{"compound": "HfGeSe3", "space_group": "Pnma, No. 62", "system": "temperature: 300 K", "method": "ML-r2SCAN+rVV10", "median speed (heat carriers) [km/s]": 1.51}